Predictions of a model fitted to DFT for materials that may not exist (not simulated directly)

With ML-HSE06, we obtain for Al₂₆.₉Si₁₂.₁O₅₄.₄N₆.₇ glass (remark: a learned potential made the glass) a predicted electronic gap counting tail states of 4.66 eV.
Calculations on silicon yttrium magnesium oxide glass (Si₀.₆₉Y₀.₂₇Mg₀.₀₄O₁.₈₂₅) with ML-HSE06 (remark: a learned potential made the glass) yield a predicted electronic gap counting tail states of 5.82 eV.
Calculations on amorphous Si41Al32Ti14Sr13 oxide with ML-HSE06 (remark: a learned potential made the glass) yield a predicted electronic gap counting tail states of 4.70 eV.
Calculations on Ti₁₉.₁Si₁₅.₆O₅₇.₅N₇.₈ glass with ML-r2SCAN (remark: a learned potential made the glass) yield a predicted electronic gap counting tail states of 2.33 eV.
Calculations on Si₂₁.₁La₁₈O₄₄.₅N₁₆.₅ glass with ML-r2SCAN (remark: a learned potential made the glass) yield a predicted electronic gap counting tail states of 3.32 eV.
With ML-HSE06, we obtain for Se-Ge glass (11 at.% Ge, balance Se) (remark: a learned potential made the glass) a predicted band gap excluding tail states of 2.30 eV.
Calculations on Te-Se-As-Sb glass (22 at.% Se, 21 at.% As and 6 at.% Sb, balance Te) with ML-HSE06 (remark: a learned potential made the glass) yield a predicted band gap excluding tail states of 1.41 eV.
Calculations on Ge-Se-Te-Si glass (23 at.% Se, 19 at.% Te and 18 at.% Si, balance Ge) with ML-r²SCAN+D3 (remark: a learned potential made the glass) yield a predicted band gap excluding tail states of 1.24 eV.
Calculations on gallium scandium silicon oxide glass (Ga₀.₄₆Sc₀.₃₃Si₀.₂₁O₁.₆₀₅) with ML-r2SCAN (remark: a learned potential made the glass) yield a predicted electronic gap counting tail states of 3.86 eV.
Calculations on amorphous Te84Ta16 oxynitride with 33% N with ML-r2SCAN (remark: a learned potential made the glass) yield a predicted electronic gap counting tail states of 1.86 eV.
With ML-r²SCAN+D3, we obtain for Se-As-Si glass (28 at.% As and 7 at.% Si, balance Se) (remark: a learned potential made the glass) a predicted band gap excluding tail states of 1.81 eV.
With ML-HSE06, we obtain for Te-Ge-Ga-Se glass (23 at.% Ge, 18 at.% Ga and 13 at.% Se, balance Te) (remark: a learned potential made the glass) a predicted band gap excluding tail states of 1.52 eV.
With ML-HSE06, we obtain for (Ga₀.₆₂Sc₀.₃₈)₂O₃ glass (remark: a learned potential made the glass) a predicted electronic gap counting tail states of 4.54 eV.
With ML-HSE06, we obtain for amorphous Mg52Si48 oxynitride with 36% N (remark: a learned potential made the glass) a predicted electronic gap counting tail states of 4.04 eV.
Calculations on amorphous Ni61Sc27Ti12 oxide with ML-r2SCAN (remark: a learned potential made the glass) yield a predicted electronic gap counting tail states of 3.02 eV.
Calculations on silicon aluminum oxide glass (Si₀.₆₃Al₀.₃₇O₁.₈₁₅) with ML-HSE06 (remark: a learned potential made the glass) yield a predicted electronic gap counting tail states of 5.86 eV.
With ML-r²SCAN+D3, we obtain for amorphous Se37As27S36 (remark: a learned potential made the glass) a predicted band gap excluding tail states of 1.85 eV.
With ML-r²SCAN+D3, we obtain for S-Si-Ge glass (27 at.% Si and 24 at.% Ge, balance S) (remark: a learned potential made the glass) a predicted band gap excluding tail states of 1.92 eV.
Calculations on amorphous Si71Sc29 oxynitride with 23% N with ML-r2SCAN (remark: a learned potential made the glass) yield a predicted electronic gap counting tail states of 3.32 eV.
Calculations on amorphous As65Ti21La14 oxide with ML-HSE06 (remark: a learned potential made the glass) yield a predicted electronic gap counting tail states of 4.40 eV.
Calculations on silicon aluminum tantalum oxide glass (Si₀.₆₇Al₀.₂₅Ta₀.₀₈O₁.₉₁₅) with ML-r2SCAN (remark: a learned potential made the glass) yield a predicted electronic gap counting tail states of 4.14 eV.
Calculations on strontium aluminum silicon oxide glass (Sr₀.₃₈Al₀.₃₄Si₀.₂₈O₁.₄₅) with ML-HSE06 (remark: a learned potential made the glass) yield a predicted electronic gap counting tail states of 5.17 eV.
Calculations on silicon aluminum lanthanum oxide glass (Si₀.₇₁Al₀.₂₄La₀.₀₅O₁.₈₅₅) with ML-HSE06 (remark: a learned potential made the glass) yield a predicted electronic gap counting tail states of 5.79 eV.
With ML-r²SCAN+D3, we obtain for As-Te-S-Sb glass (34 at.% Te, 19 at.% S and 12 at.% Sb, balance As) (remark: a learned potential made the glass) a predicted band gap excluding tail states of 1.22 eV.